Approximate values from a learned model for materials that may not exist (not calculations):

Crystal; Symmetry; Theory; Vibrational Helmholtz free energy at 600 K [meV/atom]
Ti5Si3B; #193; ML-r2SCAN; -60